Estimated by a model fitted to DFT

Fm-3m Th(100)/Pbcm PbO(100) junction | ML-predicted r²SCAN+rVV10 (remark: this method failed a lab check: work of separation) | ideal work of separation: 0.91 J/m²
Fm-3m NbN(100)/Fm-3m ScSb(100) junction | ML-predicted r²SCAN+rVV10 | ideal work of separation: 1.11 J/m²
Fm-3m ZrN(100) on Fm-3m Ni(100) | ML-predicted r²SCAN+rVV10 | ideal work of separation: 2.96 J/m²
F-43m SiGe(110)/R-3m CdCl2(0001) junction | ML-predicted r²SCAN+rVV10 | ideal work of separation: 0.2 J/m²
NaF(110) with a Cr(110) overlayer | ML-predicted r²SCAN+rVV10 (remark: this method failed a lab check: a work of adhesion's change between two substrates) | ideal work of separation: 0.83 J/m²
I41md NbAs(001)/Cmcm Pd3Te2(010) junction | ML-predicted r²SCAN+rVV10 | ideal work of separation: 3.1 J/m²
F-43m NiMnSb(100) on Pnma TiB(101) | ML-predicted r²SCAN+rVV10 | ideal work of separation: 3.82 J/m²
Fm-3m TiN(100)/P-3m1 Pr2O2S(0001) junction | ML-predicted r²SCAN+rVV10 (remark: this method failed a lab check: work of separation) | ideal work of separation: 0.96 J/m²